- CrV3O7 (chromium vanadium oxide) [P-1], (-112)-oriented surface: ML-DFT (r2SCAN) specific surface energy 1.2 J/m^2
- Sr2Mg3S5 (strontium magnesium sulfide) [C2/m]: ML-DFT (r2SCAN) shear elastic modulus 39 GPa